Estimates, from a fitted model

# ML-estimated total thermal conductivity [W/mK]
Te2TlYb is 0.8
cobalt(III) chloride is 1.9
CsPdCl3 is 1.0
Ge3As4 is 5.1
Fe0.297Mg0.97Ga1.683O4 is 6.2
PS3 is 3.5
Na3Pt2S4 is 1.8
Li2.7Cu0.3W7 is 41
Mn2Ru is 18
Er2Yb2Bi0.5Lu1.5Si6O21 is 3.8
CsKO is 1.2
Gd2.99Pb0.01Fe5O12 is 4.6
Rb(NiS)2 is 4.1
Cs0.8Rb0.2Ag2I3 is 0.14
Ge0.9Sn0.1Sb2Te4 is 0.70
Ge2Ru [Pnnm] is 7.1